Machine-learning estimates, not calculations

BAs [F-43m], H migration by the interstitial mechanism, zinc-blende, charge +1 by ML-DFT (r2SCAN) → migration barrier 0.74 eV
tetragonal rutile SnO2, complex formed by C on the Sn site and Ga on the Sn site by ML-predicted hybrid DFT (HSE06) (remark: shallow levels aren't counted) → transition level above valence band (0/-1) 1.28 eV
bcc Ta [No. 229], migration of the P_Ta–V_Ta pair by ML-predicted DFT (r2SCAN) → migration barrier 1.07 eV
4H-SiC, complex formed by Re on the Si site and Sc on the Si site by estimated hybrid DFT (HSE06) → binding energy (positive if they attract) (Fermi level at the valence band's top) 0.83 eV
Cu2O [Pn-3m], Al migration by the interstitial mechanism, cuprite, charge +3 by ML-hybrid DFT (HSE06) → migration barrier 0.76 eV
HfZrO4 [Pc], Si on Zr's site next to Zn on Zr's site, an ordered alloy by ML-estimated hybrid DFT (HSE06) → binding energy (positive if they attract) (Si_Zr(0) + Zn_Zr(-2) → Si_Zr–Zn_Zr(-2)) 0.64 eV
wurtzite ZnO [P63mc], Ag on Zn's site next to P on O's site by surrogate hybrid DFT (HSE06) (remark: shallow levels aren't counted) → transition level above valence band (-1/-2) 2.46 eV
AlN, complex formed by Mn on the Al site and Zr on the Al site by ML-hybrid DFT (HSE06) → binding energy (positive if they attract) (Mn_Al(+2) + Zr_Al(+1) → Mn_Al–Zr_Al(+3)) -1.02 eV
beta-Si3N4 [No. 176], complex formed by a Si vacancy and Be in an interstitial position by ML-estimated hybrid DFT (HSE06) → binding energy (positive if they attract) (v_Si(-2) + Be_i(+2) → v_Si–Be_i(0)) 5.02 eV
θ-Al2O3 [No. 12], diffusion of interstitial Cr, singly positive by estimated DFT (r2SCAN) → migration barrier 0.43 eV
baddeleyite-type HfO2, complex formed by In on the Hf site and Ni on the Hf site by ML-hybrid DFT (HSE06) → binding energy (positive if they attract) (Fermi level at mid-gap) -0.23 eV
tetragonal SnO [No. 129], diffusion of interstitial W, doubly positive by ML-estimated DFT (r2SCAN) → migration barrier 1.06 eV
ZnTe, complex formed by Al on the Zn site and Si on the Zn site by estimated hybrid DFT (HSE06) (remark: shallow levels aren't counted) → transition level below conduction band (+1/-1) 0.34 eV
bromellite (BeO), complex formed by H in an interstitial position and K in an interstitial position by estimated hybrid DFT (HSE06) → binding energy (positive if they attract) (between neutral defects) 5.43 eV
Ge, complex formed by S at a substitutional site and Ti at a substitutional site by estimated hybrid DFT (HSE06) (remark: shallow levels aren't counted) → transition level above valence band (+1/0) 0.28 eV
monoclinic ZrO2, complex formed by Hf on the Zr site and W on the Zr site by estimated hybrid DFT (HSE06) (remark: shallow levels aren't counted) → transition level below conduction band (+2/+1) 2.27 eV